Estimates for ideal, clean interfaces

I4/mmm Mn2Au(110) on Pm-3m ScPt(110); ML-estimated r²SCAN+rVV10; work of separation W_sep: 2.53 J m⁻²
copper germanide (001) on a tetragonal yttrium disilicide (001) substrate; ML-estimated r²SCAN+rVV10; work of separation W_sep: 2.16 J m⁻²
HfSiS(001) on a chromium(100) substrate; ML-estimated r²SCAN+rVV10; work of separation W_sep: 1.44 J m⁻²
calcium(100) on a Pt₂Si₃(0001) substrate; ML-estimated r²SCAN+rVV10; work of separation W_sep: 2.31 J m⁻²
gold(110) on a barium hexafluorogermanate (10-10) substrate; ML-estimated r²SCAN+rVV10 (remark: this method failed a lab check: work of separation); work of separation W_sep: 0.31 J m⁻²
Ni₃Sn₄(20-1) on a NbIr(110) substrate; ML-estimated r²SCAN+rVV10; work of separation W_sep: 3.55 J m⁻²
barium oxide (100) on a lanthanum nitride (100) substrate; ML-estimated r²SCAN+rVV10; work of separation W_sep: 1.32 J m⁻²
TaMoN(001) on a lithium peroxide (10-12) substrate; ML-estimated r²SCAN+rVV10 (remark: this method failed a lab check: work of separation); work of separation W_sep: 4.5 J m⁻²
lithium(110) on a Nb₃S₄(10-10) substrate; ML-estimated r²SCAN+rVV10; work of separation W_sep: 2.05 J m⁻²
samarium(0001) on a dinickel boride (110) substrate; ML-estimated r²SCAN+rVV10; work of separation W_sep: 3.93 J m⁻²
Gd₂BiO₂(101) on a Sr₃GeO(100) substrate; ML-estimated r²SCAN+rVV10 (remark: this method failed a lab check: work of separation); work of separation W_sep: 1.35 J m⁻²
titanium monosilicide (210) on a Mo₃Te₄(10-11) substrate; ML-estimated r²SCAN+rVV10; work of separation W_sep: 1.33 J m⁻²
MgAu(110) on a titanium dioxide (110) [P4₂/mnm] substrate; ML-estimated r²SCAN+rVV10 (remark: this method failed a lab check: work of separation); work of separation W_sep: 1.24 J m⁻²
monoclinic hafnium oxide (10-1) on a potassium zinc fluoride (110) substrate; ML-estimated r²SCAN+rVV10; work of separation W_sep: 1.67 J m⁻²
vanadium(110)/carbon(001) (diamond structure); ML-estimated r²SCAN+rVV10 (remark: this method failed its lab check); work of separation W_sep: 5.22 J m⁻²
magnesium(0001)/tantalum nitride (001) (rock salt structure); ML-estimated r²SCAN+rVV10 (remark: this method has passed no lab check, and failed one on pairs that react); work of separation W_sep: 1.39 J m⁻²
SrZn₂As₂(10-11) on a cubic cesium lead bromide (100) substrate; ML-estimated r²SCAN+rVV10; work of separation W_sep: 0.57 J m⁻²
PtSn₂(110) on a ThIr₅(0001) substrate; ML-estimated r²SCAN+rVV10; work of separation W_sep: 3.28 J m⁻²
tetragonal hafnium oxide (001) on a calcium oxide (100) substrate; ML-estimated r²SCAN+rVV10; work of separation W_sep: 1.01 J m⁻²
potassium hydride (100) on an yttrium scandate (001) substrate; ML-estimated r²SCAN+rVV10; work of separation W_sep: 0.64 J m⁻²
PtSn(10-10) on a RbLuSe₂(0001) substrate; ML-estimated r²SCAN+rVV10 (remark: this method failed a lab check: work of separation); work of separation W_sep: 0.41 J m⁻²
LaNi₂(100) on a SrNbO₃(101) substrate; ML-estimated r²SCAN+rVV10; work of separation W_sep: 2.11 J m⁻²
R-3m Sr3V2O8(01-12) on R-3c LaAlO3(10-14); ML-estimated r²SCAN+rVV10; work of separation W_sep: 1.2 J m⁻²
thallium(0001)/molybdenum dioxide (100) (tugarinovite type); ML-estimated r²SCAN+rVV10 (remark: this method has passed no lab check, and failed one on pairs that react); work of separation W_sep: 0.74 J m⁻²